Rough figures, taken from calculations and perturbed at random

h-boron nitride in P6_3/mmc, complex of beryllium incorporated on the boron sublattice and beryllium incorporated on the boron sublattice by approximate HSE → E_bind (E_F at midgap, > 0 is attractive) -0.92 eV